Learned estimates of DFT results for real and hypothetical materials (not first-principles results).

Q: What does ML-r2SCAN+D3 give for Ge0.22Se0.37S0.41 glass (remark: a learned potential made the glass)?
A: The formation energy is -0.13 eV/atom.

Q: What does ML-r2SCAN+rVV10 give for a neutral vacancy on the cesium sublattice in cubic Cs2TlYbF6 [Fm-3m, No. 225] (Cs-rich)?
A: The defect formation energy is 4.97 eV.

Q: What does ML-r2SCAN give for monoclinic Sr4SnN4 [C2, No. 5]?
A: The mean electron mass is 0.28 electron masses.

Q: What does ML-r2SCAN give for orthorhombic Sr3Pt3V8 [Immm, No. 71]?
A: The plasma frequency is 1.86 eV.

Q: What does ML-r2SCAN+U give for Ba and Sn on each other's sites in BaSn2O4 [P21/c] (charge: 0)?
A: The energy to exchange two nearby atoms is 2.26 eV.

Task: estimate the ML-r2SCAN result for trigonal Sc2MnSe2Ga [P-3m1, No. 164].
Answer: energy of formation -1.15 eV per atom

Task: estimate the ML-r2SCAN+rVV10 result for a neutral vacancy on the germanium sublattice in rhombohedral Bi2Ge4O7 [R-3m, No. 166] (Ge-rich).
Answer: defect formation energy 1.49 eV

Task: estimate the ML-r2SCAN with HSE06 band edges result for the TaIr/CdTe(001) metal-semiconductor junction (remark: this method failed a lab check).
Answer: electron barrier 0.51 eV

Task: estimate the ML-r2SCAN with hybrid band edges result for the a-Al0.6Zr0.4O1.7/SiGe3 insulator-semiconductor interface (remark: a learned potential made the glass; this method failed a lab check).
Answer: electron barrier 2.26 eV

Task: estimate the ML-HSE06 result for TiO(NO3)2 [P31].
Answer: electronic permittivity 2.89

Task: estimate the ML-r2SCAN+rVV10 result for Fd-3m LaRu2(111) on Pmmn RuB2(100) (remark: this method failed a lab check).
Answer: work of separation 3.21 J/m²

Q: What does ML-DD-RSH-CAM with spin-orbit coupling give for monoclinic Cu2CdSiSeS3 [Cm, No. 8]?
A: The estimated band gap is 2.64 eV.

Task: estimate the ML-r2SCAN result for amorphous Si45Al40Y15 oxide (remark: a learned potential made the glass).
Answer: estimated gap with tail states 4.56 eV

Q: What does ML-r2SCAN give for the (102) facet of triclinic MgBi4Te7 [P1, No. 1]?
A: The surface energy is 0.25 J/m².

Task: estimate the ML-r2SCAN+rVV10 result for Zn0.53P0.21Ga0.14Al0.12O1.445 glass (remark: a learned potential made the glass).
Answer: density 4.35 g/cm³

Q: What does ML-HSE06 give for monoclinic Eu(WO4)(OH) [P2_1/c, No. 14]?
A: The electronic permittivity is 3.59.

Q: What does ML-r2SCAN give for the (131) facet of monoclinic Ba2LaNbO6 [C2/m, No. 12]?
A: The ionization potential is 5.35 eV.

Q: What does ML-r2SCAN and r2SCAN+rVV10 give for tetragonal BeInGaSe4 [I-4, No. 82]?
A: The static permittivity is 9.7.

Task: estimate the ML-r2SCAN+U result for rhombohedral KIn2NbBr6 [R3, No. 146].
Answer: estimated band gap 1.32 eV

Q: What does ML-r2SCAN give for monoclinic Ti3Si3N4O6 [P2_1/m, No. 11]?
A: The electronic permittivity by r2SCAN is 5.32.

Q: What does ML-r2SCAN+rVV10 give for SiGaHfOxNy glass (Si:Ga:Hf = 58:36:6, O:N = 63:37) (remark: a learned potential made the glass)?
A: The formation energy is -1.97 eV/atom.

Task: estimate the ML-r2SCAN+rVV10 result for ScAlHfSrOxNy glass (Sc:Al:Hf:Sr = 28:25:25:22, O:N = 80:20) (remark: a learned potential made the glass).
Answer: formation energy -3.10 eV/atom

Q: What does ML-r2SCAN give for a neutral vacancy on the magnesium sublattice in monoclinic Mg3Zr3Mo [P2_1/c, No. 14] (Mg-rich)?
A: The defect formation energy is 1.31 eV.

Task: estimate the ML-r2SCAN+rVV10 with HSE06 band edges result for 1L phosphorene in contact with Ca2N (remark: this method failed a lab check).
Answer: electron barrier 0.34 eV